* CaLaPd5Ge2 in P4/mmm: ML-DFT (r2SCAN) L* 79.2
* LaMg2 in P63/mmc: ML-DFT (r2SCAN) L* 85.1
* Sn5B12Sb5 in P4/mbm: ML-DFT (r2SCAN) L* 79.2
* Ti2Rh5Ge in Pbam: ML-DFT (r2SCAN) L* 81.7
* Sc2Cd3Ag2Pt5Au2 in P3m1: ML-DFT (r2SCAN) L* 79.5
* SrNi3Sn2 in C2/m: ML-DFT (r2SCAN) L* 74.4
* Bi6Ag5Sr in Cmmm: ML-DFT (r2SCAN) L* 82.0
* TmCo3B2 in P-3m1: ML-DFT (r2SCAN) L* 77.5
* Ca2CuAl3 in Fmmm: ML-DFT (r2SCAN) L* 83.4
* Zr4Ti10ReC4N12 in Pnma: ML-DFT (r2SCAN) L* 71.3
* WCr4Ir in F-43m: ML-DFT (r2SCAN) L* 84.9
* Ca7Cu5Si3Rh9 in C2/m: ML-DFT (r2SCAN) L* 78.4
* CaLa6Co2 in Immm: ML-DFT (r2SCAN) L* 82.0
* Ba4Pt2Au in I-42d: ML-DFT (r2SCAN) L* 62.7
* HfTa2ReOsB2 in Pm: ML-DFT (r2SCAN) L* 75.9
* NiMn2Al6 in Immm: ML-DFT (r2SCAN) L* 75.1
* LaPtSb in I-4m2: ML-DFT (r2SCAN) L* 72.8
* Ru2MnSi in Fm-3m: ML-DFT (r2SCAN) L* 76.7
* Zr3Ti3CN5 in P4/mmm: ML-DFT (r2SCAN) L* 78.6
* AlMgPtCu in F-43m: ML-DFT (r2SCAN) L* 76.0
* Tc4CoRu3 in P-3m1: ML-DFT (r2SCAN) L* 86.2
* ThRh2In in Fm-3m: ML-DFT (r2SCAN) L* 72.2
* SrCoAs in P4/nmm: ML-r2SCAN+rVV10 L* 69.5
* YSbGa3 in I-4m2: ML-DFT (r2SCAN) L* 83.4